# Machine-learning estimates for possibly hypothetical materials

Crystal	Space group	System	Method	Remark	Result
crystalline NbTiN2 on amorphous Al2O3 with 7 O/nm² between them	-	-	ML-DFT (r2SCAN)	a learned potential made the glass; this method failed a lab check	eWF 5.89 eV
rhombohedral BaPdF₆	R-3, rhombohedral	V_Pd	ML-hybrid DFT (HSE06)	further charges may be stable	transition level ε(0/-) measured from the VBM 2.33 eV
SmAg3Te3	R-3	(14-50) surface	ML-r2SCAN+rVV10	4f levels left out	VBM depth below vacuum 5.12 eV
triclinic Y₃Hf₇Ir₄	P-1, triclinic	-	ML-DFT (r2SCAN)	-	E_form -0.68 eV atom⁻¹
triclinic Ti₂ON₂	P1, triclinic	S_N	ML-hybrid DFT (HSE06)	further charges may be stable	transition level ε(+/0) measured from the VBM 2.25 eV
tetragonal GaZr₂TaO₈	I-4, tetragonal	-	ML-r2SCANh	-	static k value 28.0
orthorhombic Sr₃(AlTe₃)₂	Pnnm, orthorhombic	-	ML-hybrid DFT (HSE06)	-	estimated bandgap energy 2.03 eV
F-43m AlAs(110) on P-3m1 SrMg2As2(0001)	-	-	ML-r2SCAN+rVV10	this method failed a lab check	work of interfacial separation 0.79 J m-2
orthorhombic Mg₂Al₃CoSi₃O₁₂	Imma, orthorhombic	-	ML-r2SCAN+U	-	estimated bandgap energy 3.04 eV
Bi3InO6	R-3	Mg on In's site	ML-r2SCAN with HSE06 band edges	further charges may be stable	transition level ε(+/0) measured from the VBM 0.39 eV
Hf(0001) on BaO(001) (rock salt structure)	-	-	ML-r2SCAN+rVV10 with HSE06 band edges	-	n-SBH -0.07 eV
orthorhombic K₂CuAlSe₄	Fddd, orthorhombic	(001) surface plane	ML-DFT (r2SCAN)	-	surface energy γ 0.11 J m-2
KLiAgSbS4	P-421m	(110) surface	ML-r2SCAN+rVV10	-	VBM depth below vacuum 4.54 eV
a-Te₄₃Se₂₉Ge₁₈As₁₀	-	-	ML-r2SCAN+D3	a learned potential made the glass	formation energy 0.00 eV atom⁻¹
triclinic ordered Ba₀.₂₅Sr₀.₇₅LiTl₂Br₅	P1, triclinic	-	ML-r2SCAN+rVV10	-	estimated bandgap energy 3.68 eV
Co in Rh at 750 K	-	-	ML-DFT (r2SCAN)	-	ΔG_seg (bulk → GB) -0.18 eV
a-Al₂O₃-Ta₂O₅-ZrO₂-HfO₂ (25 mol% Al₂O₃, 22.1 mol% Ta₂O₅ and 20.6 mol% HfO₂, balance ZrO₂)	-	-	ML-r2SCAN+rVV10	a learned potential made the glass	density 6.37 g cm⁻³
monoclinic Ag₂CdSnS₄	P2₁/c, monoclinic	-	ML-DFT (r2SCAN)	-	K0 51.3 GPa
orthorhombic YGaN₂	Pna2₁, orthorhombic	(210) surface plane	ML-DFT (r2SCAN)	-	surface energy γ 1.39 J m-2
As5W3O20	P1	-	ML-r2SCAN+U	without LO-TO splitting	highest phonon wavenumber at q = 0 (without LO–TO splitting) 1041 cm⁻¹
amorphous Al52Si42Ta6 oxide	-	-	an ML model of a learned potential	-	density 2.87 g cm⁻³
CaSn₀.₇₅Ge₀.₂₅O₃/La₀.₅Y₀.₅Al₀.₂₅Sc₀.₇₅O₃ heterostructure, coherently strained to (001)-oriented SrTiO₃	-	-	an ML model of a dielectric-dependent hybrid+SOC	this method failed a lab check	CBO (La₀.₅Y₀.₅Al₀.₂₅Sc₀.₇₅O₃ − CaSn₀.₇₅Ge₀.₂₅O₃) 2.33 eV
FrCrP2S6	P21/c	(10-2) surface	ML-DFT (r2SCAN)	-	surface energy γ 0.15 J m-2
orthorhombic RuWSe₄O₈	P2₁2₁2, orthorhombic	-	ML-hybrid DFT (HSE06)	-	estimated bandgap energy 1.72 eV